Surrogate-model predictions

3C-SiC, tungsten interstitial migration, q=+2 | ML-DFT (r2SCAN) | migration barrier 2.06 eV